Estimates from a network trained on simulations for known or invented materials.

Q: What does ML-HSE06 + SOC give for the interface of AlAs0.5625Sb0.4375 with GaP0.0625Sb0.9375 grown on GaSb(001) (remark: this method failed a lab check)?
A: The valence band offset Ev(AlAs0.5625Sb0.4375) − Ev(GaP0.0625Sb0.9375) is -0.59 eV.

Task: estimate the ML-r2SCAN with HSE06's shift result for a-Ga–Si–Se (5 at.% Ga, 28 at.% Si and 67 at.% Se) (remark: a learned potential made the glass; this method failed a lab check).
Answer: predicted Tauc gap 2.39 eV

Task: estimate the ML-r²SCAN result for the (11-21) surface plane of hexagonal GdRu3B2 [P6/mmm].
Answer: work function 3.98 eV

Q: What does ML-r2SCAN+rVV10 give for I4/mmm WSi2(110) on Pnma PdSi(101) (remark: this method failed a lab check)?
A: The work of separation W_sep is 3.07 J m-2.

Task: estimate the ML-r2SCAN, quasi-harmonic to first order result for SrInO3 [Cmcm].
Answer: average linear CTE at 300 K (r2SCAN) 10.8 ×10⁻⁶ K⁻¹

Q: What does ML-r²SCAN give for triclinic Sr3LaY7SeO18 [P-1]?
A: The average electron effective mass is 1.22 m_0.

Q: What does ML-HSE06 + SOC give for the interface of In0.1875Al0.8125As0.0625Sb0.9375 with InAs grown on In0.125Al0.875Sb(110) (remark: this method failed a lab check)?
A: The conduction band offset Ec(InAs) − Ec(In0.1875Al0.8125As0.0625Sb0.9375) is -1.58 eV.

Q: What does ML-r²SCAN give for the (112) surface plane of tetragonal Li4Al4Pd7Rh [P42/mmc]?
A: The work function is 3.98 eV.

Q: What does ML-r²SCAN give for cubic NdPd3O4 [Pm-3n]?
A: The free-carrier plasma frequency is 2.45 eV.

Q: What does ML-HSE06 + SOC give for AlAs/Hg0.375Zn0.625S0.5Se0.5 on AlAs0.9375P0.0625(110) (remark: this method failed a lab check)?
A: The conduction band offset Ec(Hg0.375Zn0.625S0.5Se0.5) − Ec(AlAs) is -0.87 eV.

Task: estimate the ML-r²SCAN result for a Hf3Al electrode on Al2O3, with 7 interfacial O atoms per nm² (remark: a learned potential made the glass).
Answer: unrelaxed interfacial separation energy per unit area 2.52 J m-2

Task: estimate the ML-r2SCAN+rVV10 result for Ni(111) deposited on ruthenium diboride-structured RuB2(110) (remark: this method failed a lab check).
Answer: work of separation W_sep 4.37 J m-2

Task: estimate the ML-RPBE result for the (001) surface of Pu3Sb5S [C2/m].
Answer: E_ads(O) from RPBE -0.21 eV

Q: What does ML-r2SCAN+rVV10 with HSE06 band edges give for a film of Er(0001) (P63/mmc) on InVO4(001) (Cmcm), fit 2 (remark: this method failed a lab check; 4f levels left out)?
A: The electron barrier height is 0.67 eV.

Task: estimate the ML-r²SCAN result for cubic Mn [I-43m] (remark: without LO-TO splitting).
Answer: top zone-centre optical mode 296 cm⁻¹

Task: estimate the ML-r²SCAN result for the (001) surface of CaCuP2O7 [P21/c] (from the bulk band edges).
Answer: E_vac − E_VBM 7.00 eV

Task: estimate the ML-r²SCAN result for the (10-12) surface plane of hexagonal RhSn [P63/mmc].
Answer: work function 4.51 eV

Q: What does ML-r²SCAN give for MgCrO4 [Cmcm]?
A: The total (electronic + ionic) dielectric constant is 7.2.

Q: What does ML-r2SCAN+rVV10 give for a-SiCN (atomic ratio Si:C:N = 15:59:26, 3.055 g/cm3) (remark: a learned potential made the glass)?
A: The modulus of elasticity is 398 GPa.

Task: estimate the ML-HSE06 result for orthorhombic Sr7Cu16ZnO24 [Pmm2].
Answer: predicted energy band gap 2.92 eV

Task: estimate the ML-r²SCAN result for the (101) surface plane of tetragonal CsNaGdNbO5 [P4/nmm] (from the bulk band edges).
Answer: E_vac − E_VBM 3.93 eV

Q: What does ML-r2SCAN+rVV10 with HSE06 band edges give for a film of Cu3Al(001) (Pmmn) on CdS(110) (F-43m) (remark: this method failed a lab check)?
A: The electron barrier height is 0.12 eV.

Task: estimate the ML-RPBE result for the (121) surface of Pd11Se8As8 [P-4].
Answer: energy of adsorption of OH (GGA-RPBE) 0.47 eV

Q: What does ML-PBEsol give for the (20-1) surface plane of monoclinic ScTi6N3 [P21/m]?
A: The work function is 4.07 eV.